Estimates for ideal, clean interfaces

ML-estimated r2SCAN+rVV10 gives the cubic InAs(100)/tetragonal Sr2ZnN2(001) interface an ideal work of separation (W_sep) of 0.8 J/m^2.

ML-estimated r2SCAN+rVV10 predicts that Fm-3m Pt(100) on I4/mcm Ir3Si(001) has an ideal work of separation (W_sep) of 4.9 J/m^2.

ML-estimated r2SCAN+rVV10 gives the zinc-blende AlSb(100)/rhombohedral KLaS2(10-14) interface an ideal work of separation (W_sep) of 0.8 J/m^2.

ML-estimated r2SCAN+rVV10 gives the cubic Ca(111)/hexagonal Mo2GaC(0001) interface an ideal work of separation (W_sep) of 2.5 J/m^2.

ML-estimated r2SCAN+rVV10 predicts that the orthorhombic ZrGe2(010)/tetragonal YSi2(101) interface has an ideal work of separation (W_sep) of 2.4 J/m^2.

ML-estimated r2SCAN+rVV10 gives Pbcn V2C(010) on P42/mnm RuO2(100) an ideal work of separation (W_sep) of 4.9 J/m^2.

ML-estimated r2SCAN+rVV10 predicts that an Os(0001)/Sn-terminated Zr2SnC(0001) (211 MAX type) stack (remark: this method has passed no lab check, and failed one on pairs that react) has a separation work of 3.8 J/m^2.

ML-estimated r2SCAN+rVV10 gives the tetragonal NbTe4(100)/orthorhombic InOF(011) interface (remark: this method failed a lab check: work of separation) an ideal work of separation (W_sep) of 0.4 J/m^2.